Approximate values from a learned model for possibly hypothetical materials (not calculations)

K/GaAs(100) Schottky junction; ML-r2SCAN; γ_int: -0.28 J/m²
Ti2N on CdTe(110); ML-r2SCAN; γ_int: 1.05 J/m²
AuIn2/diamond(111) Schottky junction; ML-r2SCAN; γ_int: 3.98 J/m²
CoSn2/Ge(110) Schottky junction; ML-r2SCAN; γ_int: 0.66 J/m²
Sc3Si5/Cd2SeTe(001) Schottky junction; ML-r2SCAN; γ_int: -0.20 J/m²
NbCo2Ga/AlN(0001) Schottky junction; ML-r2SCAN; γ_int: 2.90 J/m²
Zr3Au/β-Ga2O3(001) Schottky junction; ML-r2SCAN; γ_int: -3.78 J/m²
IrO2/Ga2AsSb(001) Schottky junction; ML-r2SCAN; γ_int: -1.82 J/m²
NiSi2 on CdS(10-10); ML-r2SCAN; γ_int: 0.99 J/m²
Pd3B/InGaP2(110) Schottky junction; ML-r2SCAN; γ_int: 0.17 J/m²
LaOs2/Si(111) Schottky junction; ML-r2SCAN; γ_int: -0.92 J/m²
NbGe2/BeTe(001) Schottky junction; ML-r2SCAN; γ_int: 1.23 J/m²
Ru/4H-SiC(0001) Schottky junction; ML-r2SCAN; γ_int: 1.29 J/m²
CoSi/GaP(100) Schottky junction; ML-r2SCAN; γ_int: 1.81 J/m²
Ru2P on Si(001); ML-r2SCAN; γ_int: 0.17 J/m²
ZrCr2 on 3C-SiC(110); ML-r2SCAN; γ_int: 1.53 J/m²
AuGa on ZnTe(110); ML-r2SCAN; γ_int: 0.67 J/m²
Ti3Pt5/GaN(000-1) Schottky junction; ML-r2SCAN; γ_int: 1.50 J/m²
WB on N-terminated diamond(001); ML-r2SCAN; γ_int: 3.97 J/m²
Ca2In/4H-SiC(000-1) Schottky junction; ML-r2SCAN; γ_int: 1.41 J/m²
Ru2Si/ZnTe(110) Schottky junction; ML-r2SCAN; γ_int: 1.32 J/m²
TaRu/AlGaSb2(001) Schottky junction; ML-r2SCAN; γ_int: 0.33 J/m²
RhSi on ZnO(10-10); ML-r2SCAN; γ_int: 1.18 J/m²
Pt7Cu/GaP(100) Schottky junction; ML-r2SCAN; γ_int: -0.26 J/m²
Mo3Si/BeTe(110) Schottky junction; ML-r2SCAN; γ_int: 1.80 J/m²
Ti2Ga3/β-Ga2O3(100) Schottky junction; ML-r2SCAN; γ_int: -0.17 J/m²
LuB2/6H-SiC(000-1) Schottky junction; ML-r2SCAN; γ_int: 1.19 J/m²
Hf2Ga3/Ga2AsP(110) Schottky junction; ML-r2SCAN; γ_int: 0.84 J/m²
ZrB2/diamond(111) Schottky junction; ML-r2SCAN; γ_int: 3.83 J/m²
TiZn3/InP(100) Schottky junction; ML-r2SCAN; γ_int: 0.30 J/m²
TaRh3/Ge(100) Schottky junction; ML-r2SCAN; γ_int: 0.51 J/m²
RhGa/InAlAs2(110) Schottky junction; ML-r2SCAN; γ_int: 0.85 J/m²